According to an ML model of the study of a defect (r2SCAN+rVV10, against HSE06's band edges, with one trapped carrier's self-interaction removed), an O dopant on a F site in Ag2ThF6 (space group P-62m, no. 189) (remark: further charges may be stable) has a formation energy of the defect with the Fermi level at mid-gap, under growth conditions that favour it of 1.3 eV.
At the ML-r2SCAN with HSE06 band edges level, the 3C-SiC(110)/NiBi2 interface (remark: this method failed a lab check) shows an n-type barrier height of 0.7 eV.
According to ML-r2SCAN with hybrid band edges, Y0.7La0.3O0.91N0.39 on 4H-SiC (remark: a learned potential made the glass; this method failed a lab check) has a conduction band offset (Y0.7La0.3O0.91N0.39 minus 4H-SiC) of -0.4 eV.
According to ML-r2SCAN+rVV10, RbGaSe2 (space group I-4m2, no. 119) has a predicted band gap Eg of 1.6 eV.
At the ML-DFT (r2SCAN) level, a Ca5Mn2N6(11-2) slab (space group C2/m, no. 12) shows a VBM depth below vacuum of 2.9 eV.
At the ML-DFT (r2SCAN) level, the Zn–W antisite pair in ZnWO3F2 (space group P2_1/m, no. 11) (charge: 0) shows a ΔE for site exchange of a nearby atom pair of 4.4 eV.
According to ML-r2SCAN+rVV10, a film of CdP2(010) on WSe2(0001) (remark: this method failed a lab check) has a W_sep of 0.3 J m⁻².
At the ML-r2SCAN+rVV10 with HSE06 band edges level, the NiTe2–WSi2N4 monolayer interface (remark: this method failed a lab check) shows an n-type barrier height of 1.6 eV.
At the ML-r2SCAN+rVV10 with HSE06 band edges level, an As dopant on a Se site in Ge3TeSe2 (space group P3m1, no. 156) (in the growth that favours it most) (remark: further charges may be stable) shows a midgap formation energy of 0.1 eV.
According to ML-DFT (r2SCAN), the (1-12) surface of Pd2O(SO4) (space group P-1) has a surface energy of 0.5 J m⁻².
According to ML-DFT (r2SCAN), the (111) surface of TiAlAs (space group Cmcm) has a surface energy of 1.0 J m⁻².
According to ML-DFT (r2SCAN), the CdZnTe2(001)/Os interface has a specific interfacial energy of 2.1 J m⁻².
At the ML-DFT (r2SCAN) level, Cu2Rh3Ge5 (space group Ibam, no. 72) shows a formation energy from the elements of -0.3 eV per atom.
According to ML-r2SCAN with HSE06's shift, glassy (SiO2)0.62(ZnO)0.31(Al2O3)0.07 (remark: a learned potential made the glass; this method failed a lab check) has a predicted Tauc gap of 4.7 eV.
At the ML-HSE06 with spin–orbit coupling level, Al0.0625Ga0.9375As0.3125P0.6875/AlAs0.5P0.5 on GaAs(001) (remark: this method failed a lab check) shows a conduction band offset of AlAs0.5P0.5 with respect to Al0.0625Ga0.9375As0.3125P0.6875 of -0.3 eV.
At the ML-r2SCAN, quasi-harmonic to first order level, Fe2TeO6 (space group P321) shows a r²SCAN orientation-averaged coefficient of linear thermal expansion at 300 K of 6 ppm/°C.
At the ML-r2SCAN and r2SCAN+rVV10 level, KCo2NbSe4 (space group Ama2) shows a high-frequency relative permittivity of 8.
According to ML-r2SCAN+rVV10 with HSE06 band edges, a film of V(110) on BiTaO4(010) (remark: this method failed a lab check) has an n-type barrier height of 0.8 eV.
According to ML-DFT-PBEsol, a tantalum heminitride(130) slab (space group Cmcm, no. 63) has an electron work function of 4.1 eV.
At the ML model of a dielectric-dependent hybrid with spin–orbit coupling level, the β-Al0.5In0.5GaO3/β-(In0.125Ga0.875)2O3 heterojunction, strained to β-Al0.25In0.5Ga1.25O3 (010) (remark: this method failed a lab check) shows a conduction band offset of β-In0.25Ga1.75O3 with respect to β-Al0.5In0.5GaO3 of -0.2 eV.
According to an ML model of a dielectric-dependent hybrid with spin–orbit coupling, the PbTi0.25Ge0.75O3/K0.5Na0.5NbO3 heterojunction, strained to KTaO3 (001) (remark: this method failed a lab check) has a conduction band offset of K0.5Na0.5NbO3 with respect to PbTi0.25Ge0.75O3 of -0.4 eV.
At the ML-DFT (r2SCAN) level, the (001) surface of La9Mg3Ta18Sb3N16 (space group Pm) shows an electron work function of 2.7 eV.
According to ML-hybrid DFT (HSE06), Rb2LiY(BO3)2 (space group P2_1/c, no. 14) has a predicted band gap Eg of 5.8 eV.
According to ML-DFT (r2SCAN), VFe6Al (space group P4/mmm) has a Drude plasma energy ħΩ_p of 3.9 eV.